Learned estimates of DFT results for materials that may not exist (not first-principles results).

[an ML model of a dielectric-dependent hybrid+SOC] CaSnO₃/NaSbO₃ interface, pseudomorphic on KTaO₃(001) (remark: this method failed a lab check): conduction band offset ΔEc (positive if lower in CaSnO₃) = -1.92 eV
[ML-r2SCAN+rVV10] K₂O(111) (Fm3̄m)/Ni₃Si(110) (Pm3̄m) interface (remark: this method failed a lab check): separation work = 1.50 J m-2
[ML-r2SCAN with HSE06 band edges] Cu1 In1 S1 Se1 in Cc, monoclinic, substitutional Fe impurity at the In site (Fe(In)) (remark: further charges may be stable): (0/-) CTL above the VBM = 0.73 eV
[ML-r2SCAN+rVV10] Sr4Sb2O in I4/mmm: hole effective mass = 0.50 m0